Surrogate-model predictions

* Ca(001)/RuB2(210) interface: estimated r²SCAN+rVV10 (remark: this method has passed no lab check, and failed one on pairs that react) work of separation 2.5 J/m²